Estimated by a model fitted to DFT

zircon, ZrSiO4, Y_i [+1] by ML-r2SCAN → kinetic barrier to long-range diffusion 0.3 eV
monoclinic Ga2O3, nearest-neighbor pair of a silicon atom occupying a gallium site and hafnium on the gallium site by ML-predicted HSE06 → binding energy at E_F = the conduction band's bottom -0.28 eV
bixbyite Sc2O3, Se on O's site next to Zr on Sc's site by surrogate HSE06 (remark: shallow levels aren't counted) → position of the +1/-1 level above the VBM 4.97 eV
zinc-blende GaAs in F-43m, Cl on As's site next to Si on Ga's site by ML-predicted HSE06 (remark: shallow levels aren't counted) → energy of the +1/-1 transition below the conduction band bottom 0.12 eV
Hf0.5Zr0.5O2 in hafnia's polar orthorhombic form, with Hf and Zr in alternate (001) planes, Ta_Hf substitutional defect next to interstitial Na by ML-predicted HSE06 (remark: shallow levels aren't counted) → transition level above valence band (-3/-4) 5.41 eV
2H-WS2 in P63/mmc, Al substituting for W and Al occupying one W site on neighbouring sites by ML-predicted HSE06 → binding energy when E_F lies at the valence band's top -0.31 eV
baddeleyite (ZrO2), one B atom in place of a host Zr atom with K substituting for Zr as its nearest neighbour by ML-HSE06 → energy lowering upon pairing, B_Zr(-1) + K_Zr(+1) → B_Zr–K_Zr(0) 2.36 eV
wurtzite AlN in P63mc, Sn replacing an Al atom paired with Y substituting for Al by ML-HSE06 → binding energy (positive if they attract) (Sn_Al(+1) + Y_Al(0) → Sn_Al–Y_Al(+1)) -0.02 eV